| compound | space group | theory | lowest bulk plasmon energy [eV] |
|---|---|---|---|
| ThGa₄B₄ | P4₂/nmc, no. 137 | ML-DFT (r2SCAN) | 16.5 |
| HfSn | P2₁3, no. 198 | ML-DFT (r2SCAN) | 16.1 |
| Sc2RhTiAl4 | Amm2 | ML-DFT (r2SCAN) | 15.4 |
| BaMo₄Se₁₂ | Im3̄m, no. 229 | ML-r2SCAN+U | 17.1 |
| Ba₂GeSi | Pmn2₁, no. 31 | ML-DFT (r2SCAN) | 10.4 |
| Sr₂PbSi₂ | Cmmm, no. 65 | ML-DFT (r2SCAN) | 12.1 |
| YIr2Ni2 | P4/nmm | ML-DFT (r2SCAN) | 13.7 |
| KCu₄S₃ | P4/mmm, no. 123 | ML-DFT (r2SCAN) | 1.0 |
| HfTaW₄ | F4̄3m, no. 216 | ML-DFT (r2SCAN) | 20.8 |
| Nb₂TiB₆ | Pbam, no. 55 | ML-DFT (r2SCAN) | 23.4 |
| In₃Cu₂N | Fd3̄m, no. 227 | ML-DFT (r2SCAN) | 12.4 |
| Ca3Al | R-3m | ML-DFT (r2SCAN) | 10.2 |
| La₁₈Cr₁₀In₅Sn₃ | P3̄m1, no. 164 | ML-DFT (r2SCAN) | 11.7 |
| Pt₂Ga₃Si | Pn3̄m, no. 224 | ML-DFT (r2SCAN) | 17.0 |
| HfPd₂Pt₆ | P6₃/mcm, no. 193 | ML-DFT (r2SCAN) | 22.0 |
| Mg2NbPd9 | P4/mmm | ML-DFT (r2SCAN) | 9.4 |
| W₇Si₃ | P4/nmm, no. 129 | ML-DFT (r2SCAN) | 23.6 |
| ZrMnSN | R3m, no. 160 | ML-DFT (r2SCAN) | 17.0 |
| Sr3AgZn | P21/m | ML-DFT (r2SCAN) | 7.8 |
| SrPd₂Pt | R3̄m, no. 166 | ML-DFT (r2SCAN) | 9.3 |
| V₁₂NiSn₃ | Pmmm, no. 47 | ML-DFT (r2SCAN) | 18.7 |
| Y₂Ru₂Zn | Immm, no. 71 | ML-DFT (r2SCAN) | 12.0 |
| Zr3Al7P4 | C2/m | ML-DFT (r2SCAN) | 18.4 |
| Ca2Ni3Ga2 | C2/m | ML-DFT (r2SCAN) | 12.6 |